## Ba2PrZn3O9 (Cmmm)
ML-r²SCAN+U results
ωp: 2.08 eV

## La2NiRh4Sn3 (P-4m2)
ML-r²SCAN results
ωp: 2.69 eV